Estimates, from a fitted model

Importantly, the ML-estimated hardness of Ba$_{0.95}$Ca$_{0.05}$Ga$_2$GeS$_6$ is 4.61 GPa.

The ML-estimated hardness associated with La$_3$FeRh$_9$ intermetallic is 13 GPa.